Output of a DFT surrogate for materials that may not exist.

Calculations on amorphous Ge11Se73Nb16 with ML-r2SCAN+rVV10 (remark: a learned potential made the glass) yield a formation energy of -0.32 eV/atom.

With ML-r2SCAN+rVV10, we obtain for GeSiTe glass (atomic ratio Ge:Si:Te = 22:54:24) (remark: a learned potential made the glass) a formation energy of 0.14 eV/atom.

Calculations on Y–Ba–Ge–Hf–O glass (21.5 at.% Y, 6.7 at.% Ba, 5.9 at.% Ge, 5.1 at.% Hf and 60.9 at.% O) with ML-r2SCAN+rVV10 (remark: a learned potential made the glass) yield a formation energy of -3.41 eV/atom.

Calculations on P–Ba–O glass (27.4 at.% P, 2.1 at.% Ba and 70.5 at.% O) with ML-r2SCAN+rVV10 (remark: a learned potential made the glass) yield a formation energy of -2.30 eV/atom.

With ML-r2SCAN, we obtain for MoTa glass (atomic ratio Mo:Ta = 55:45) (remark: a learned potential made the glass) a formation energy of 0.20 eV/atom.

With ML-r2SCAN, we obtain for NiZrW glass (atomic ratio Ni:Zr:W = 80:12:8) (remark: a learned potential made the glass) a formation energy of -0.08 eV/atom.

With ML-r2SCAN+rVV10, we obtain for amorphous Si69Y23Al8 oxynitride with 39% N (remark: a learned potential made the glass) a formation energy of -2.41 eV/atom.

Calculations on amorphous W91Al6Si3 oxynitride with 35% N with ML-r2SCAN+rVV10 (remark: a learned potential made the glass) yield a formation energy of -1.72 eV/atom.

Calculations on FeCoHfB glass (atomic ratio Fe:Co:Hf:B = 46:21:11:22) with ML-r2SCAN (remark: a learned potential made the glass) yield a formation energy of -0.06 eV/atom.

With ML-r2SCAN+rVV10, we obtain for Bi–Si–Zr–O glass (23 at.% Bi, 10.8 at.% Si, 3.3 at.% Zr and 62.8 at.% O) (remark: a learned potential made the glass) a formation energy of -2.10 eV/atom.

With ML-r2SCAN+rVV10, we obtain for SiCN:H glass (8 at.% Si, 65 at.% C, 14 at.% N and 13 at.% H, mass density 2.224 g cm⁻³) (remark: a learned potential made the glass) a formation energy of 0.12 eV/atom.

With ML-r2SCAN+rVV10, we obtain for amorphous Ge39In36W25 oxide (remark: a learned potential made the glass) a formation energy of -1.90 eV/atom.